These notes report only estimates from a machine-learned model of what the named methods would give, not calculations or measurements. Some random noise has been added.

For interstitial Ti with a single Cl atom replacing Sb as its nearest neighbour in zinc-blende GaSb, the binding energy (cost of moving the two defects far apart, all species neutral) expected from surrogate HSE06 is about 1.4 eV.
Here the neutral-state binding energy for a pair of adjacent defects in SiGe, ordered as zinc blende (the real alloy is random) comprising Li at a site normally held by Ge and a single W interstitial is given by surrogate HSE06 as 2.0 eV.
The association energy (energy released on pairing, with all species neutral) for an extra Cu atom between lattice sites taken up by the V_F defect in CaF2, according to surrogate HSE06, is 1.8 eV.
The pair binding energy (neutral charge states, negative if unbound) for Ca substituting for Ga with one Re atom in place of a host Ga atom as its nearest neighbour in Ga2O3, according to surrogate HSE06, is 1.5 eV.
With the surrogate HSE06 functional, the total binding energy (fully separated minus clustered, neutral charge states throughout) for the vacancy-centred SeBi3V cluster in silicon works out to about 8.3 eV.
At the surrogate HSE06 level, the binding energy (separated minus paired, all defects neutral) for Pd at a site normally held by Si in the first coordination shell of a single W atom replacing Si in SiGe (F-43m) is 0.4 eV.
As for the Ru interstitial placed at the Al (fcc)-on-SiGe(110) interface (remark: an idealized interface), the interfacial segregation energy with surrogate r2SCAN comes out at -3.6 eV.
